Pb3Pt4Ni2O12 [C2/c, no. 15] / ML-r²SCAN / bulk modulus B: 111 GPa
SrAs [P21/c, no. 14] / ML-r²SCAN / m_h*: 0.70 m₀
amorphous As43Zn35Se22 / ML-r²SCAN+rVV10 (remark: a learned potential made the glass) / E: 42.2 GPa
CuZn(110)/FeB-structured HfSi(111) / ML-r²SCAN+rVV10 (remark: this method failed a lab check) / work of separation (WoS): 2.72 J m⁻²
Sc4SeS5 [Cm, no. 8], (20-1) surface / ML-r²SCAN+rVV10 / E_vac − E_VBM: 6.22 eV
a-As24Ge31Sb29Se16 / ML-r²SCAN+rVV10 (remark: a learned potential made the glass) / ρ: 5.38 g/cm³
Tl2Al2Si3O4F12 [P-1, no. 2] / ML-r²SCAN / average electron effective mass: 1.21 m₀
two-layer V2PdSe6 / ML-r²SCAN+rVV10 (remark: this method failed a lab check) / interlayer separation energy: 0.378 J m⁻²
BaCu2O4 [I41/a] / ML-r²SCANh (remark: without LO-TO splitting) / highest phonon wavenumber at q = 0 (without LO–TO splitting): 680 1/cm
ZnP4 [P21/c, no. 14] / ML-r²SCAN / average electron effective mass: 0.48 m₀
GeAu2F8 [P21/c] / ML-r²SCAN+U and HSE06 / static ε_r: 4.86
Bi5Hg2Ni3La3Ac2 [P4/mmm, no. 123] / ML-r²SCAN+rVV10 / plasma energy ħω_p: 2.63 eV
RaAl2Ge2O8 [C2/c], Sb on Ge's site / ML-r²SCAN with HSE06 band edges (remark: further charges may be stable) / (-1/0) defect level above the top of the valence band: 4.05 eV
TaLuO4 [P21/c, no. 14] / ML-r²SCAN / m_h*: 2.73 m₀
a-Si0.62Al0.24B0.14O1.81 / ML-r²SCAN+rVV10 (remark: a learned potential made the glass) / ρ: 2.27 g/cm³
I-42d CaGeN2(001) on F-43m CdS(100) / ML-r²SCAN+rVV10 with HSE06 band edges / ΔE_v (CaGeN2 relative to CdS): 0.11 eV
ZnSnO3 [R3c] / ML-r²SCANh / static ε_r: 15.1
Sc2Se [Cmcm, no. 63], Se_Sc + Sc_Se antisite pair, charge: 0 / ML-r²SCAN / formation energy of a pair of neighbouring anti-site defects: 3.69 eV
monolayer ZrSe2 on Ni(100) / ML-r²SCAN+rVV10 with HSE06 band edges (remark: this method failed a lab check) / n-type Schottky barrier height: 0.32 eV
Cr3Al2CoS8 [P-43m, no. 215] / ML-r²SCAN / directionally averaged lattice thermal conductivity κ_l at room temperature for a monoisotopic composition (Peierls–Boltzmann equation, r2SCAN): 16.9 W/(m K)
Sc6Au5 [Immm] / ML-r²SCAN / heat of formation: -0.77 eV/atom
film of TiIr3 on ZnO(000-1) / ML-r²SCAN / interfacial energy: 0.18 J m⁻²
a-Si0.59Al0.32Zr0.09OxNy (N/(N+O) = 0.2) / ML-r²SCAN+rVV10 (remark: a learned potential made the glass) / ρ: 2.96 g/cm³
Al2O3 covered by Ag3Ti / ML-r²SCAN (remark: a learned potential made the glass) / work of separation with slabs frozen at the interface geometry: 1.10 J m⁻²